ML-r²SCANh gives Zn15PbGe16As16P16 in C2 a ΔHf of -0.22 eV/atom.
ML-DFT-r2SCAN gives Dy2Mn3GeP6 in Cm a ΔHf of -0.81 eV/atom.